| compound | symmetry | case | functional | remark | defect's formation energy in mid-gap, under the growth that favours it [eV] |
|---|---|---|---|---|---|
| tetragonal Al2AsP | P-4m2 | H_i center | an ML model of the study of a defect (r2SCAN, against HSE06's band edges) | further charges may be stable | 1.87 |